Predictions of a model fitted to DFT for possibly hypothetical materials (not simulated directly):

amorphous In49Zn38Sn13 oxide; ML-r2SCAN+rVV10 (remark: a learned potential made the glass); material density: 6.5 g/cm^3
amorphous Hf0.51Zr0.25Ti0.24O2; ML-r2SCAN+rVV10 (remark: a learned potential made the glass); material density: 7.3 g/cm^3
Hf14Ni38Ta48 glass; ML-r2SCAN (remark: a learned potential made the glass); material density: 14.2 g/cm^3
amorphous Ge32As15Sb21Te32; ML-r2SCAN+rVV10 (remark: a learned potential made the glass); material density: 5.6 g/cm^3
amorphous ZrLaHfOxNy (Zr:La:Hf = 36:34:30, O:N = 89:11); ML-r2SCAN+rVV10 (remark: a learned potential made the glass); material density: 6.9 g/cm^3
amorphous HfPbOxNy (Hf:Pb = 68:32, O:N = 51:49); ML-r2SCAN+rVV10 (remark: a learned potential made the glass); material density: 9.3 g/cm^3
amorphous B50Ni39P11 oxide; ML-r2SCAN+rVV10 (remark: a learned potential made the glass); material density: 3.1 g/cm^3
amorphous As20Ge28Sb17Te35; ML-r2SCAN+rVV10 (remark: a learned potential made the glass); material density: 5.5 g/cm^3
amorphous Zr58N42 oxide; ML-r2SCAN+rVV10 (remark: a learned potential made the glass); material density: 4.7 g/cm^3
amorphous Ti0.49Nb0.32W0.11Si0.08O2.27; ML-r2SCAN+rVV10 (remark: a learned potential made the glass); material density: 4.2 g/cm^3
amorphous Zr64Sr23Al13 oxide; ML-r2SCAN+rVV10 (remark: a learned potential made the glass); material density: 4.9 g/cm^3
amorphous Zn67Ga12Se11Te10 oxide; ML-r2SCAN+rVV10 (remark: a learned potential made the glass); material density: 5.4 g/cm^3
amorphous B0.51Bi0.49O1.5; ML-r2SCAN+rVV10 (remark: a learned potential made the glass); material density: 6.4 g/cm^3
amorphous Ca75Ti16La9; ML-r2SCAN (remark: a learned potential made the glass); material density: 2.2 g/cm^3
amorphous Ti0.73Zr0.21W0.06O2.06; ML-r2SCAN+rVV10 (remark: a learned potential made the glass); material density: 4.5 g/cm^3
amorphous Ge9Sb8Te83; ML-r2SCAN+rVV10 (remark: a learned potential made the glass); material density: 5.7 g/cm^3
amorphous Al56Si35Y9 oxide; ML-r2SCAN+rVV10 (remark: a learned potential made the glass); material density: 3.0 g/cm^3
amorphous Ge7P87Sb6; ML-r2SCAN+rVV10 (remark: a learned potential made the glass); material density: 3.0 g/cm^3
Au34Co55P11 glass; ML-r2SCAN (remark: a learned potential made the glass); material density: 12.2 g/cm^3
amorphous Si0.54Al0.26Ba0.2O1.67; ML-r2SCAN+rVV10 (remark: a learned potential made the glass); material density: 3.2 g/cm^3
amorphous Ga0.73In0.2Sn0.07O1.535; ML-r2SCAN+rVV10 (remark: a learned potential made the glass); material density: 5.8 g/cm^3
B7Fe88Ni5 glass; ML-r2SCAN (remark: a learned potential made the glass); material density: 7.6 g/cm^3
amorphous Zn0.64In0.25Ga0.11O1.18; ML-r2SCAN+rVV10 (remark: a learned potential made the glass); material density: 5.9 g/cm^3
Mo66Ni34 glass; ML-r2SCAN (remark: a learned potential made the glass); material density: 9.9 g/cm^3